ML-r²SCAN with HSE06 band edges gives Si(001) with a Nb₃Rh overlayer, with segregated Y (remark: this method failed a lab check) an electron barrier of 0.34 eV.
ML-r²SCAN with HSE06 band edges gives YS on diamond(001) (remark: this method failed a lab check) an electron barrier of 4.53 eV.
ML-r²SCAN with HSE06 band edges predicts that ZrCo2 on InAlAs2(001) (remark: this method failed a lab check) has an electron barrier of 0.47 eV.
ML-r²SCAN with HSE06 band edges predicts that O-terminated diamond(001) with a MoNi₄ overlayer (remark: this method failed a lab check) has an electron barrier of 3.26 eV.
ML-r²SCAN with HSE06 band edges predicts that CdSe(000-1) with a ScGa overlayer (remark: this method failed a lab check) has an electron barrier of -0.07 eV.
ML-r²SCAN with HSE06 band edges predicts that O-terminated diamond(001) with a CrP₂ overlayer (remark: this method failed a lab check) has an electron barrier of 3.00 eV.
ML-r²SCAN with HSE06 band edges predicts that GaAs(001) with a Ti₃AlC₂ overlayer (remark: this method failed a lab check) has an electron barrier of 0.40 eV.
ML-r²SCAN with HSE06 band edges gives ZnSe(110) with an YRh overlayer (remark: this method failed a lab check) an electron barrier of 0.49 eV.
ML-r²SCAN with HSE06 band edges predicts that AlGaN₂(000-1) with a Rh₂Si overlayer (remark: this method failed a lab check) has an electron barrier of 2.04 eV.
ML-r²SCAN with HSE06 band edges predicts that InP(001) with an YGe overlayer (remark: this method failed a lab check) has an electron barrier of 0.11 eV.
ML-r²SCAN with HSE06 band edges gives AlGaAs₂(110) with a Zr₃Cu₄Si₂ overlayer (remark: this method failed a lab check) an electron barrier of 0.72 eV.
ML-r²SCAN with HSE06 band edges gives CdS(10-10) with a PdZn overlayer (remark: this method failed a lab check) an electron barrier of 0.32 eV.
ML-r²SCAN with HSE06 band edges gives O-terminated diamond(111) with a Ni₅Ga₃ overlayer (remark: this method failed a lab check) an electron barrier of 3.99 eV.
ML-r²SCAN with HSE06 band edges gives SiGe(001) with an IrTe₂ overlayer (remark: this method failed a lab check) an electron barrier of 0.76 eV.
ML-r²SCAN with HSE06 band edges gives c-BN(001) with a Pd₃P overlayer (remark: this method failed a lab check) an electron barrier of 3.39 eV.
ML-r²SCAN with HSE06 band edges predicts that Ge(110) with a ScNi₂ overlayer (remark: this method failed a lab check) has an electron barrier of 0.43 eV.
ML-r²SCAN with HSE06 band edges predicts that Sr5Ge3 on 6H-SiC(0001) (remark: this method failed a lab check) has an electron barrier of 0.80 eV.
ML-r²SCAN with HSE06 band edges gives CdS(0001) with a LaC₂ overlayer (remark: this method failed a lab check) an electron barrier of -0.35 eV.
ML-r²SCAN with HSE06 band edges predicts that AlN(10-10) with a RuZn₃ overlayer (remark: this method failed a lab check) has an electron barrier of 3.00 eV.
ML-r²SCAN with HSE06 band edges predicts that Si(110) with a LaIr₂ overlayer (remark: this method failed a lab check) has an electron barrier of 0.57 eV.
ML-r²SCAN with HSE06 band edges predicts that SiGe(110) with an ErAs overlayer (remark: this method failed a lab check; 4f levels left out) has an electron barrier of 0.69 eV.
ML-r²SCAN with HSE06 band edges gives GaN(0001) with a TaSi₂ overlayer (remark: this method failed a lab check) an electron barrier of 0.70 eV.
ML-r²SCAN with HSE06 band edges gives Si(111) with a Pt₂Ge overlayer, with segregated H (remark: this method failed a lab check) an electron barrier of 0.71 eV.
ML-r²SCAN with HSE06 band edges predicts that AlGaN₂(000-1) with a Pd₅In₃ overlayer (remark: this method failed a lab check) has an electron barrier of 3.08 eV.
ML-r²SCAN with HSE06 band edges gives AlN(10-10) with a Sc₃Si₅ overlayer (remark: this method failed a lab check) an electron barrier of 2.30 eV.
ML-r²SCAN with HSE06 band edges predicts that GaN(10-10) with a ZrPd₃ overlayer (remark: this method failed a lab check) has an electron barrier of 0.93 eV.
ML-r²SCAN with HSE06 band edges gives 6H-SiC(000-1) with a ZrPd₃ overlayer (remark: this method failed a lab check) an electron barrier of 1.02 eV.
ML-r²SCAN with HSE06 band edges predicts that GaAs(001) with a LaCu₂ overlayer (remark: this method failed a lab check) has an electron barrier of 0.28 eV.
ML-r²SCAN with HSE06 band edges gives TaIr3 on InGaP2(110) (remark: this method failed a lab check) an electron barrier of 0.73 eV.
ML-r²SCAN with HSE06 band edges gives Ge(110) with a Mo₂N overlayer (remark: this method failed a lab check) an electron barrier of 0.60 eV.
ML-r²SCAN with HSE06 band edges gives 3C-SiC(110) with an Y₃Si₅ overlayer (remark: this method failed a lab check) an electron barrier of 0.50 eV.
ML-r²SCAN with HSE06 band edges predicts that α-Ga₂O₃(0001) with a Ta overlayer (remark: this method failed a lab check) has an electron barrier of 0.21 eV.